{"formula": "Na2AgBi3O6 (sodium silver bismuth oxide)", "sg": "R-3m, No. 166", "case": "(11-26)-oriented surface", "xc": "ML-r2SCAN+rVV10", "surface energy [J/m²]": 0.55}
{"formula": "LaGaO3/SrGeO3 on SrTiO3(001)", "xc": "an ML model of a dielectric-dependent hybrid + spin-orbit coupling", "remark": "this method failed a lab check", "hole barrier from the first layer into the second [eV]": -0.15}
{"formula": "CuGa2PS2", "sg": "I-4m2, No. 119", "case": "Ga on the Cu site", "xc": "ML-r2SCAN with HSE06 band edges", "remark": "further charges may be stable", "transition level above valence band (+1/0) [eV]": 1.35}
{"formula": "Ni3WO6", "sg": "P21/c", "xc": "ML-r2SCAN", "remark": "without LO-TO splitting", "highest zone-center phonon frequency [cm⁻¹]": 819}
{"formula": "KCrP2O7(2 1 0)", "sg": "P2/c, No. 13", "case": "from the bulk band edges", "xc": "ML-r2SCAN+U", "ionization potential [eV]": 7.17}
{"formula": "Ra3LaN3 (radium lanthanum nitride)", "sg": "P6_3/m, No. 176", "case": "(0001)-oriented surface", "xc": "ML-r2SCAN", "ionization potential [eV]": 2.17}
{"formula": "AuP (gold phosphide)", "sg": "P2_12_12_1, No. 19", "case": "O on the P site", "xc": "ML-r2SCAN with HSE06 band edges", "remark": "further charges may be stable", "transition level above valence band (+1/0) [eV]": 0.52}
{"formula": "LiAl2Si4As4P", "sg": "P-4m2, No. 115", "xc": "ML-r2SCAN", "mean electron effective mass [electron masses]": 0.39}
{"formula": "Na2MgTe2 (sodium magnesium telluride)", "sg": "Ibam, No. 72", "xc": "ML-HSE06", "electronic permittivity": 4.63}
{"formula": "PaTeS", "sg": "Immm, No. 71", "xc": "ML-HSE06", "estimated band gap [eV]": 0.05}
{"formula": "film of tetragonal AlGaAs2(001) [zincblende (100)] on B1 LiF(100)", "xc": "ML-r2SCAN+rVV10", "remark": "this method failed a lab check", "work of separation [J/m²]": 0.34}
{"formula": "MgS", "sg": "F-43m", "case": "N on S's site", "xc": "ML-r2SCAN with HSE06 band edges", "remark": "further charges may be stable", "transition level above valence band (0/-1) [eV]": 1.43}